Estimates, from a fitted model

Columns: ML-estimated E_g [electronvolts]; ML-estimated Young's modulus [GPa]
Pb₀.₉₅Ni₀.₀₅Te₀.₅₅Se₀.₃₅S₀.₁ is 0.29 55
Ge0.03TeZn0.97 is 2.14 59
Cd₂HfO₂ (No. 15) is 1.92 110
Ag₃S₀.₃₅Se₀.₆₅Br is 0.95 30
AlAs₀.₆₁Sb₀.₃₉ (No. 216) is 1.70 90
RbHg4In5Te12 is 1.04 32
Na₂CsAs is 0.70 21
Ag₂BaGeTe₄ (No. 121) is 0.90 33
Cu₂CdSnS₃.₇₆Se₀.₂₄ is 1.35 65
Li₀.₀₈Na₀.₉₂CdSb is 0.57 35
Tl₂GeS₃ is 2.09 23
AgCaYSe₃ is 2.19 68
MnAg2GeS4 (Pmn21) is 2.32 46
BiAgMg₂Te₄ is 0.70 46
Ga₅AgS₈ is 2.89 61
YSrClO₂ is 5.61 110